Estimates from a network trained on simulations:

| formula | symmetry | functional | bulk modulus B [GPa] |
|---|---|---|---|
| AgPdAl | Cmmm | ML-DFT (r2SCAN) | 136 |